At the ML-r²SCAN+rVV10 level, monoclinic Na₄MgWO₆ (sodium magnesium tungsten oxide) (C2/m) shows a bulk modulus B of 97 GPa.

According to ML-r²SCAN+rVV10 with HSE06 band edges, V_Se in orthorhombic InGa₂Se₄ (indium gallium selenide) (Imm2) (at the chemical potential limit most favorable to the defect) (remark: further charges may be stable) has a formation energy with the Fermi level at midgap of 1.34 eV.

At the ML-GW (G0W0 from r²SCAN) level, KLiSn2Te3 (Fd-3m) shows a predicted VBM–CBM gap of 1.56 eV.

According to ML-r²SCAN+rVV10, monoclinic Pd₂AsSe₃ (C2/m) has a plasma frequency ωp of 3.30 eV.

At the ML-HSE06 level, Sᵢ in orthorhombic magnesium thioaluminate (Pnma) (remark: further charges may be stable) shows a trap level Et − Ev (+/0) of 1.02 eV.

At the ML-r²SCAN+U level, monoclinic SnRuIrO₆ (tin ruthenium iridium oxide) (C2) shows a predicted VBM–CBM gap of 0.10 eV.

At the ML-r²SCAN with HSE06 band edges level, Tb_S in triclinic V₈O₆(OH)₁₀S (P-1) (at the chemical potential limit most favorable to the defect) (remark: further charges may be stable) shows a formation energy with the Fermi level at midgap of 3.33 eV.

According to ML-HSE06, amorphous Al55Si45 oxynitride with 22% N (remark: a learned potential made the glass) has a predicted band gap including tail states of 4.53 eV.

At the ML-HSE06, on the structure from r²SCAN level, trigonal CoGe₂F₆ (P-3) shows an electronic contribution to the relative permittivity at the HSE06 level of 2.63.

At the ML-r²SCAN+rVV10 level, rhombohedral K₃Ce₃PaSe₈ (potassium cerium protactinium selenide) (R-3m) shows an effective mass of holes of 39 m₀.

According to ML-r²SCAN with HSE06 band edges, the Ti₃Pt₅/GaN(10-10) interface (remark: this method failed a lab check) has an electron barrier height of 0.71 eV.

At the ML-r²SCAN+U+rVV10 level, triclinic MgNiSiO₄ (P-1) shows a bulk modulus B of 151 GPa.

At the ML-r²SCAN+rVV10 level, orthorhombic Sr₂VN₃ (strontium vanadium nitride) (Cmce) shows a shear elastic modulus of 48.3 GPa.

According to ML-r²SCANh, monoclinic GaAl₂CrS₆ (gallium aluminum chromium sulfide) (C2/c) has a predicted VBM–CBM gap of 2.16 eV.

At the ML model of the study of adsorption in HSE06+D4 (starting from r²SCAN+rVV10's structures) level, the (100) surface of GdFe4Ga (F-43m) shows a CO adsorption energy (HSE06+D4) of -2.33 eV.

According to ML-r2SCAN, the (011) face of orthorhombic Ca₃Ru₈B₆ (calcium ruthenium boride) (Fmmm) has an E_vac − EF of 3.60 eV.

At the ML-r²SCAN+rVV10 level, orthorhombic Th₅Te₃Se₅S₂ (Pnma) shows a me* of 0.77 m₀.

According to ML-r²SCAN with HSE06 band edges, the ZrCr₂/SiGe(100) interface (remark: this method failed a lab check) has an electron barrier height of 0.52 eV.

At the ML-r2SCAN level, Ca in Cu at 750 K shows a GB segregation free energy of -1.34 eV.

At the ML-r2SCAN level, orthorhombic Mg-Ag-Bi compound MgAgBi (102) (Pnma) shows a surface energy per unit area of 0.44 J m-2.

According to ML-r²SCAN+rVV10 with HSE06 band edges, a TiSi₂(111) (Fddd) contact on Zn₂PN₃(100) (remark: this method failed a lab check) has an electron barrier height of 1.85 eV.

According to ML-r2SCAN, orthorhombic ThAl₂N₂ (thorium aluminum nitride) (Pnma) has a shear elastic modulus of 91 GPa.

At the ML-HSE06 on a learned potential's paths level, S diffusion via vacancies in monoclinic Na₂In₂Se₃S (C2) (ion charge: -2, path: the easiest) shows an activation energy for migration of 0.82 eV.

According to ML-r2SCAN, the (010) face of monoclinic Mg₂CaS₃ (magnesium calcium sulfide) (Cc) has an ionization potential (IP) of 5.94 eV.